# Estimates from a network trained on simulations for real and hypothetical materials

Calculations on LiPtO3 in R-3 with ML-r2SCAN yield an estimated VBM–CBM gap of 0.00 eV. With ML-HSE06 + SOC, we obtain for In0.25Ga0.75Sb/In0.25Al0.75As0.25Sb0.75 on GaSb(001) (remark: this method failed a lab check) a valence-band offset (first layer minus the second layer) of 0.51 eV.